Surrogate-model predictions

## monoclinic YNbO4 (010) on top of β-ZrMo2O8 (11-1)
ML-estimated r2SCAN+rVV10 results
W_sep: 1.59 J/m^2

## Pm-3m LaPd3(110) on Fm-3m AgBr(100)
ML-estimated r2SCAN+rVV10 results
remark: this method failed a lab check: work of separation
W_sep: 1.68 J/m^2

## monoclinic Li3TaO4 (001) on top of orthorhombic SiSe2 (010)
ML-estimated r2SCAN+rVV10 results
W_sep: 0.31 J/m^2

## I4/mmm Pa(110) on Pm-3m CsHgF3(100)
ML-estimated r2SCAN+rVV10 results
remark: this method failed a lab check: work of separation
W_sep: 5.23 J/m^2

## rhombohedral NaInS2 (10-11) on top of hexagonal WSe2 (0001)
ML-estimated r2SCAN+rVV10 results
W_sep: 0.28 J/m^2

## tetragonal Ti2N (210) on top of trigonal MgBe2N2 (10-11)
ML-estimated r2SCAN+rVV10 results
remark: this method failed a lab check: work of separation
W_sep: 2.77 J/m^2

## tetragonal FePt (001) on top of monoclinic ZrSe3 (001)
ML-estimated r2SCAN+rVV10 results
remark: this method failed a lab check: work of separation
W_sep: 2.04 J/m^2

## orthorhombic HfSi2 (010) on top of orthorhombic Sb2S3 (100)
ML-estimated r2SCAN+rVV10 results
remark: this method failed a lab check: work of separation
W_sep: 1.91 J/m^2

## tetragonal TiAl (101) on top of cubic PtAl (100)
ML-estimated r2SCAN+rVV10 results
W_sep: 3.4 J/m^2

## TaN (11-20) [P-6m2] on top of cubic ScPt3 (111)
ML-estimated r2SCAN+rVV10 results
W_sep: 4.49 J/m^2

## body-centered tetragonal In (101) on top of tetragonal Hf3Ge2 (110)
ML-estimated r2SCAN+rVV10 results
W_sep: 2.27 J/m^2

## Ru(0001) on Ti-ended Ti2AlC(0001) (211 MAX structure)
ML-estimated r2SCAN+rVV10 results
remark: this method has passed no lab check, and failed one on pairs that react
W_sep: 5.64 J/m^2

## P63/mmc MoSe2(0001) on R-3m RbLaO2(10-14)
ML-estimated r2SCAN+rVV10 results
W_sep: 0.43 J/m^2

## La (001)/ZrO2 (111) (baddeleyite type) interface
ML-estimated r2SCAN+rVV10 results
remark: this method failed a lab check: a work of adhesion's change between two substrates
W_sep: 1.42 J/m^2

## zircon-type CaCrO4 (101) on top of orthorhombic SnS (100)
ML-estimated r2SCAN+rVV10 results
W_sep: 0.41 J/m^2

## P63/mmc Ti2AlC(0001) on Pnma BaSi2O5(100)
ML-estimated r2SCAN+rVV10 results
remark: this method failed a lab check: work of separation
W_sep: 0.44 J/m^2